Surrogate-model predictions

| Compound | Method | Remark | Work of separation [J/m²] |
|---|---|---|---|
| cubic Laves phase YPt2(100)/D03 Fe3Si(100) junction | ML-r2SCAN+rVV10 | - | 4.1 |
| CoAl(110)–Si3N4(0001) (α-silicon nitride type) interface | ML-r2SCAN+rVV10 | this method failed its lab check | 2.4 |
| Im-3m Nb(111) on P63/mcm Sc5Si3(0001) | ML-r2SCAN+rVV10 | - | 3.9 |
| bcc Nb(110)/hexagonal Cr2AlC(0001) junction | ML-r2SCAN+rVV10 | - | 5 |
| cubic YMg(100)/cubic ScPd3(110) junction | ML-r2SCAN+rVV10 | - | 4.1 |
| tetragonal TeO2(100)/orthorhombic K2PtS2(001) junction | ML-r2SCAN+rVV10 | - | 0.5 |
| hexagonal CuAlO2(10-10)/cubic MgAl2O4(100) junction | ML-r2SCAN+rVV10 | - | 1.6 |
| cubic HfRu(100)/rhombohedral Ba2PCl(10-14) junction | ML-r2SCAN+rVV10 | this method failed a lab check: work of separation | 2.1 |